Wherever a method is named below, the value is a machine-learned estimate of what it would give, not a calculation or measurement. Some random noise has been added.

ML-HSE06 complex binding energy (sum of the two neutral formation energies minus that of the neutral pair) for a defect pair in cuprite Cu2O with Sr at a site normally held by Cu next to a single Zn interstitial: about 1.02 eV.
For a system consisting of the nearest-neighbour configuration of Zr on the Zn sublattice and an empty Zn lattice site in ZnTe, the ML-HSE06 defect-pair binding energy (all species neutral, positive for attraction) is 2.3 eV.
ML-r2SCAN puts the relaxed work of adhesion for a film of Mg(0001) on rhombohedral MoB2-type MoB2(10-14) with O at an areal density of 12.0 nm^-2 at the interface (remark: not checked against measurements) at about 0.7 J/m2.
The ML-HSE06 value of the pairwise binding energy for substitutional Pd on the Ge site immediately neighbouring a single N atom replacing Ge in SiGe, ordered as zinc blende (the real alloy is random) (remark: all defects neutral) is 1.32 eV.
According to ML-r2SCAN, the best-site segregation energy (interface minus semiconductor interior) for interstitial Co at an interface site in the Pd5In3 (relaxed from COD 1539292)/Ge(001) stack (remark: an idealized interface) equals -2.1 eV.
The ML-HSE06 functional places the association energy (energy released on pairing, with all species neutral) for the first-neighbour pair formed by the Pd_Ge substitutional defect and the Nb interstitial in germanium at 1.8 eV.
The separation energy per unit area (after relaxation, impurity kept on the side that minimizes the energy) obtained with ML-r2SCAN for the Ru(0001)/HfO2(001) (baddeleyite structure) interface after the addition of 13.9 atoms/nm² of Cl (remark: not checked against measurements) is about 0.2 J/m2.
Property: relaxed work of separation (impurity left on the energetically preferred surface); system: ZrO2(-111) (baddeleyite structure) coated with Rh(111), with a sheet density of 9.0e14 S atoms per cm² at the boundary (remark: this method failed a lab check: a work of adhesion's change between two substrates); ML-r2SCAN+rVV10 value: 0.4 J/m².
Our ML-HSE06 estimate of the binding energy (energy released when two neutral defects form a neutral pair) for the As-on-Zn substitution in the first coordination shell of interstitial Ag in InGaZnO4 (P2/m) is about 1.0 eV.
